All values below are estimates from a machine-learned model of what the named method would give, not calculations or measurements. Some random noise has been added.

We consider Be occupying one Si site at the Nb3Sn/Si(001) interface (remark: an idealized interface), for which the ML-r2SCAN segregation energy per atom (most stable interface position minus a position inside the semiconductor) is -1.91 eV.
With exchange and correlation described by ML-HSE06, the neutral-pair binding energy for the nearest-neighbour configuration of Cu at an interstitial site and a single Br atom replacing Si in SiGe is 1.5 eV.
The ML-r2SCAN functional places the dopant segregation energy (positive if the dopant prefers the semiconductor interior to every interface site) for Hf at an interstitial site at the interface that SiGe(001) forms with amorphous SiO1.22N0.52 (remark: an idealized interface; a learned potential made the glass) at -5.23 eV.
Entry for the nearest-neighbour configuration of Te at a site normally held by Si and Ga substituting for Si in Si: ML-HSE06 binding energy (energy released when two neutral defects form a neutral pair) = about 2.3 eV.
For a single Pd interstitial immediately neighbouring the Se_Ge substitutional defect in SiGe, ordered as zinc blende (the real alloy is random), ML-HSE06 gives the neutral complex binding energy as 1.2 eV.
In the case of a single C3V defect in germanium after capturing an interstitial H atom (remark: all defects neutral), the interstitial-to-cluster binding energy from ML-HSE06 is about 3.2 eV.
The ML-HSE06 data give the pair stabilization energy (energy saved by combining two neutral defects into a neutral complex) for the Na_i defect in the first coordination shell of the H_i defect in CdTe (F-43m) as 0.85 eV.
ML-HSE06 predicts the defect-defect binding energy for the defect formed when the V_O defect captures a single Cu interstitial in SnO (remark: all defects neutral) to be about 1.1 eV.
Our ML-r2SCAN+rVV10 estimate of the work of adhesion (energy per area to part the interface into relaxed surfaces, leaving the impurity where the energy is lower) for an interface holding S at 1/2 monolayer coverage between Nb(110) and delafossite-type PtCoO2(01-12) (remark: this method has passed no lab check, and failed one on pairs that react) is 0.8 J/m2.
With exchange and correlation described by ML-r2SCAN, the film-substrate work of separation (including relaxation, with the impurity remaining on the surface where it is more stable) for SrO-ended SrTiO3(001) (cubic perovskite structure) covered first with C at a dose of 5.5e14 cm^-2 and then with Ag(111) (remark: not checked against measurements) is 1.2 J/m2.
What does ML-r2SCAN give for the segregation energy (minimum dopant energy over interface sites minus its energy within the semiconductor) of an extra Au atom between lattice sites at the junction of amorphous Ta0.9Nb0.1O2.5 and Si(001) (remark: an idealized interface; a learned potential made the glass)? -0.8 eV.
With ML-r2SCAN, the relaxed work of adhesion for the RuAl(110)/LaAlO3(10-14) (rhombohedral perovskite structure) junction incorporating 13.6 B atoms per square nanometre (remark: not checked against measurements) is about 1.99 J/m².
Q: What is the ML-r2SCAN interface segregation energy (lowest-energy interface site minus semiconductor bulk site) for Cr at an interstitial site at the junction of amorphous Lu0.8Nb0.2O1.7 and Ge(001) (remark: an idealized interface; a learned potential made the glass)? A: -1.6 eV.
